Machine-learning estimates, not calculations

formula & method & remark & work of separation W$_{sep}$ [J m-2] \\
\hline
Im-3m Cr(110) on P3121 GeO2(10-11) & surrogate r2SCAN+rVV10 & this method failed a lab check: work of separation & 2.86 \\
C2/c Cu6Sn5(110) on F-43m SiGe(110) & surrogate r2SCAN+rVV10 & this method failed a lab check: work of separation & 1.83 \\
cubic Mo$_{3}$Ga(100) on top of orthorhombic NiGe(001) & surrogate r2SCAN+rVV10 & - & 3.56 \\
cubic Mo$_{3}$Si(111) on top of hexagonal CdBr$_{2}$(0001) & surrogate r2SCAN+rVV10 & this method failed a lab check: work of separation & 0.93 \\
cubic YPt$_{3}$(111) on top of orthorhombic Ag$_{3}$Sn(001) & surrogate r2SCAN+rVV10 & - & 2.62 \\
orthorhombic CoGe$_{2}$(110) on top of hexagonal Ta$_{3}$AlC$_{2}$(0001) & surrogate r2SCAN+rVV10 & - & 4.54 \\
cubic PdCu$_{3}$(111) on top of hexagonal Tc(10$\bar{1}$0) & surrogate r2SCAN+rVV10 & - & 4.07 \\
Pm-3m NdHg(111) on Pm-3m VIr3(110) & surrogate r2SCAN+rVV10 & - & 3.75 \\
cubic LaPd$_{3}$(111) on top of cubic Pt(111) & surrogate r2SCAN+rVV10 & - & 3.43 \\
cubic YMg(110) on top of rhombohedral LaAlO$_{3}$(11$\bar{2}$0) & surrogate r2SCAN+rVV10 & this method failed a lab check: work of separation & 2.38 \\
hexagonal Ta$_{2}$AlC(0001) on top of cubic Co$_{2}$MnAl(100) & surrogate r2SCAN+rVV10 & - & 5.05 \\
hexagonal Nb$_{3}$S$_{4}$(10$\bar{1}$0) on top of cubic PrHg(110) & surrogate r2SCAN+rVV10 & - & 1.69 \\
cubic GdSb(100) on top of orthorhombic NiSi(001) & surrogate r2SCAN+rVV10 & - & 1.8 \\
Im-3m Fe(100) on Pm-3m YPt3(111) & surrogate r2SCAN+rVV10 & - & 3.49 \\
orthorhombic Pd$_{3}$S(001) on top of tetragonal Ir$_{3}$Si(101) & surrogate r2SCAN+rVV10 & - & 2.75 \\
Pbcn V2C(110) on P4/mmm K2PdCl4(001) & surrogate r2SCAN+rVV10 & this method failed a lab check: work of separation & 2.03 \\
Fm-3m K2Te(110) on R32 Ga7Te10(01-12) & surrogate r2SCAN+rVV10 & - & 0.59 \\
orthorhombic W$_{2}$C(010) on top of rhombohedral LaAlO$_{3}$(0001) & surrogate r2SCAN+rVV10 & this method failed a lab check: work of separation & 2.18 \\
tetragonal TaO$_{2}$(100) on top of rhombohedral GaF$_{3}$(0001) & surrogate r2SCAN+rVV10 & this method failed a lab check: work of separation & 1.61 \\
Cmc21 Si2N2O(110) on R-3m MgCN2(01-12) & surrogate r2SCAN+rVV10 & - & 1.32 \\
MnP-type NiGe(011)–Ce(001) interface & surrogate r2SCAN+rVV10 & this method has passed no lab check, and failed one on pairs that react & 3.15 \\
tetragonal CoPt(001) on top of tetragonal HfGeO$_{4}$(001) & surrogate r2SCAN+rVV10 & this method failed a lab check: work of separation & 1.78 \\
Fd-3m Bi2Ir2O7(111) on Pm-3m TiTc(111) & surrogate r2SCAN+rVV10 & - & 3.98 \\
orthorhombic Ni$_{2}$Si(001) on top of trigonal BaMg$_{2}$Sb$_{2}$(10$\bar{1}$1) & surrogate r2SCAN+rVV10 & this method failed a lab check: work of separation & 1.52 \\
hexagonal Hf$_{2}$S(0001) on top of cubic Au(110) & surrogate r2SCAN+rVV10 & - & 4.12 \\
P21/c Ca3WO6(10-1) on F-43m BeTe(110) & surrogate r2SCAN+rVV10 & - & 1.59 \\
cubic InAs(110) on top of cubic ZrO$_{2}$(110) & surrogate r2SCAN+rVV10 & - & 0.84 \\
hexagonal Re(10$\bar{1}$0) on top of tetragonal TaBO$_{4}$(110) & surrogate r2SCAN+rVV10 & this method failed a lab check: work of separation & 2.09 \\
rhombohedral Ni$_{3}$Se$_{2}$(10$\bar{1}$1) on top of cubic LaCd(110) & surrogate r2SCAN+rVV10 & - & 1.95 \\
hexagonal LaSeF(10$\bar{1}$0) on top of orthorhombic RuP$_{2}$(101) & surrogate r2SCAN+rVV10 & - & 0.58 \\
hexagonal Ru(0001) on top of orthorhombic BaCO$_{3}$(100) & surrogate r2SCAN+rVV10 & this method failed a lab check: work of separation & 0.91 \\
tetragonal Sn(100) on top of tetragonal V$_{8}$N(110) & surrogate r2SCAN+rVV10 & - & 3.32 \\